Approximate values: calculated results with some random noise added.

Method: approximate HSE06; property: binding energy (Fermi energy at mid-gap, energy released on pairing); structure: a Si–C defect pair (SiGa–CO) in β-Ga2O3 (remark: C_O–Si_Ga(+5) may not be converged); value: -0.70 eV.
Here the E(−/2−) - E_VBM for a Mg–C defect pair (MgSi–CN) in β-Si3N4 (remark: C_N–Mg_Si can rearrange into a lower defect) is given by approximate r2SCAN as about 2.3 eV.
[approximate HSE06] The energy at the top of the highest solute-atom jump for migration of the N_O–V_O pair in wurtzite BeO (1+ charge state) is 1.86 eV.
The approximate HSE06 number for the binding energy (neutral defects, energy released on pairing) of Si on Al's site next to Ti on Al's site in α-Al2O3 (R-3c) is about 2.33 eV.
Result for Ge on Zr's site next to La on Zr's site in monoclinic ZrO2 (P21/c), approximate HSE06 level, E(0/−) - E_VBM: about 1.3 eV.
If you need the energy at the top of the highest solute-atom jump for migration of the Cd_Be–V_Be pair in wurtzite BeO (2- charge state), approximate HSE06 gives about 0.27 eV.
System: 1L-CaFI/1L-In2Se3-oct (remark: this method failed a lab check: barrier for holes); functional: approximate r2SCAN+rVV10 with HSE06 band edges; valence band offset of In2Se3-oct with respect to CaFI: 0.4 eV.
When Sc substituting for Ga or In at the In0.25Ga0.75N/GaN(0001) interface (2.85 x 10^14 cm^-2) (remark: a nearly equal site gives another shift) is treated with approximate r2SCAN, the energy difference (Ga site in the 3rd atomic plane of GaN minus main interface site) is 0.1 eV.
Estimated conduction band offset of MoSeTe with respect to ZnPS3 for MoSeTe on ZnPS3 (approximate r2SCAN+rVV10 with HSE06 band edges): 0.33 eV.
In approximate r2SCAN+rVV10, the separation work associated with Sb2S3(100)/PdSe2(001) is 0.2 J/m^2.
In approximate HSE06, the E(0/2−) - E_VBM associated with an O–S defect pair (O_i–S_O) in monoclinic HfO2 (P21/c, No. 14) (remark: S_O–O_i(0) has rearranged away from the named sites) is about 2.87 eV.
The short answer is that the approximate HSE06 E_CBM - E(3+/2+) for a vacancy–Ga defect pair (VO–GaMg) in MgO is 4.61 eV.
The E_seg (relative to bulk Si0.5Ge0.5) obtained with approximate r2SCAN for Sb_Ge or Sb_Si at the Si0.5Ge0.5/Ge(001) heterointerface (0.78 x 10^14 cm^-2) (remark: the alloy is an ordered stand-in) is 0.06 eV.
Going by approximate r2SCAN (VASP, relaxed), the segregation energy with respect to a bulk site for Se_Si at the a-Ti0.50Si0.50/Si contact (sample 11, plane 1, site 3, neighbours: 6 Ti, 2 Si) should be -2.22 eV.
For a system consisting of a Sn–C defect pair (SnGe–CGe) in Ge, the approximate r2SCAN lowest obtained energy ΔE_min at 4.01 Å defect spacing and charge 0, measured from the closest-pair configuration is about 0.17 eV.
Approximate r2SCAN with HSE06 band edges predicts the barrier height ΦBp for the interface between Re and c-BN(001) (remark: this method failed its lab check) to be 1.83 eV.
The short answer is that the approximate HSE06 binding energy (Al_Ga^{0} + F_N^{0} -> (Al_Ga–F_N)^{0}, energy released on pairing) for a F–Al defect pair (FN–AlGa) in GaN is about 0.04 eV.
The approximate PBE0 value of the binding energy (Nb_Zr^{-} + F_i^{-} -> (Nb_Zr–F_i)^{2-}, energy released on pairing) for a F–Nb defect pair (F_i–Nb_Zr) in baddeleyite (ZrO2) (remark: Nb_Zr–F_i can rearrange into a lower defect; F_i can rearrange into a lower defect) is 0.22 eV.
